Machine-learning estimates, not calculations

crystal & symmetry & system & functional & result \\
\hline
zinc-blende aluminium arsenide & - & phosphorus incorporated on the arsenic sublattice paired with tin incorporated on the aluminum sublattice & estimated HSE06 hybrid DFT & binding energy Eb (EF at the CBM, positive means attraction) 0.17 eV \\
hexagonal lanthanum sesquioxide & - & calcium incorporated on the lanthanum sublattice paired with a nitrogen interstitial defect & ML-predicted HSE06 hybrid DFT & binding energy Eb (neutral defects, positive means attraction) 2.36 eV \\
zirconium(IV) silicate & I41/amd & gallium incorporated on the silicon sublattice paired with phosphorus incorporated on the zirconium sublattice & surrogate HSE06 hybrid DFT & binding energy Eb (EF at the VBM, positive means attraction) 0.35 eV \\
hafnium(IV) oxide & Pca21 & manganese interstitial defect paired with a native oxygen interstitial & ML-predicted HSE06 hybrid DFT & binding energy Eb (Mn_i¹⁻ + O_i²⁻ → (Mn_i–O_i)³⁻, positive means attraction) 0.19 eV \\